This document contains no calculations or measurements, only machine-learned estimates of what each named method would give. Some random noise has been added.

The predicted total binding energy for the vacancy-centred B3GaV cluster in diamond-cubic Ge (remark: all defects neutral), using ML-predicted HSE06, is 0.8 eV.
For the vacancy-dopant cluster Se2BV in diamond-cubic Ge (Fd-3m), ML-predicted HSE06 gives the total binding energy (neutral cluster relative to all its separate neutral parts, positive if bound) as 4.8 eV.
Here the E$_{b}$ (neutral defects, isolated defects minus complex) for the Al-Se pair (Al$_{\mathrm{i}}$–Se$_{\mathrm{Ge}}$) in diamond-cubic Ge is given by ML-predicted HSE06 as 2.2 eV.
For a cluster of two As and one Se substituted next to a vacancy in diamond cubic silicon (No. 227), the ML-predicted HSE06 full dissociation energy (cost of separating the cluster into a vacancy and individual dopants, all neutral) is 6.2 eV.
Estimated sequential binding energy (energy with which the preformed neutral cluster holds one further neutral interstitial) for the complex formed when one zinc atom in an interstitial position joins a monovacancy with one Sn substituted in its first shell in diamond-cubic Ge (Fd-3m) (ML-predicted HSE06): 4.16 eV.
ML-predicted HSE06 predicts the total binding energy (fully separated minus clustered, neutral charge states throughout) for the dopant-decorated vacancy P2Ga2V in germanium (Ge) to be 3.85 eV.
Method: ML-predicted HSE06; property: incremental interstitial binding energy; structure: the complex formed when one niobium atom in an interstitial position joins a single Sb4V defect in diamond cubic Si (Fd-3m) (remark: all defects neutral); value: about 1.38 eV.
As for the Sr–Pd complex (Sr_Ge–Pdᵢ) in diamond-cubic Ge, the complex binding energy for neutral defects (positive if bound) with ML-predicted HSE06 comes out at about 2.0 eV.
For the Bi-Fe pair ($\mathrm{Bi_{Si}}$–$\mathrm{Fe_{Ge}}$) in zinc blende Si$_{0.5}$Ge$_{0.5}$ (an ordered alloy), ML-predicted HSE06 gives the pair binding energy (neutral pair from neutral constituents, positive means attraction) as 1.55 eV.
ML-predicted HSE06 | Pd on Ge's site next to interstitial Mn in zinc-blende SiGe (F-43m, an ordered alloy) | pairing energy for neutral defects (energy released on pairing) | 1.84 eV
The ML-predicted HSE06 number for the pairing energy (neutral pair from neutral constituents, energy released on pairing) of Be on Si's site next to Be on Si's site in diamond cubic Si (Fd-3m) is about 0.92 eV.
If you need the binding energy E_b (positive if bound) for neutral defects for Bi on Si's site next to interstitial H in zinc-blende SiGe (F-43m, an ordered alloy), ML-predicted HSE06 gives about 0.1 eV.
Here the pair binding energy (neutral pair from neutral constituents, > 0 is attractive) for an iron–chromium defect pair (Fe(Si)–Cr(i)) in zinc-blende SiGe (ordered alloy) is given by ML-predicted HSE06 as 2.3 eV.
The short answer is that the ML-predicted HSE06 incremental binding energy (separate cluster and interstitial minus the combined complex, all neutral) for the defect in diamond-cubic Ge (Fd-3m) made by adding a single cobalt interstitial to a vacancy with three Sb on neighbouring lattice sites is 2.16 eV.
With exchange and correlation described by ML-predicted HSE06, the binding energy (positive if they attract) (between neutral defects) for the Co_Si–Auᵢ pair in Si is about 2.0 eV.
With exchange and correlation described by ML-predicted HSE06, the binding energy of the complex (energy cost of separating the pair) for neutral defects for the Au-Ni pair (Au_Ge–Ni_i) in zinc-blende SiGe (modeled as an ordered alloy) is 1.3 eV.
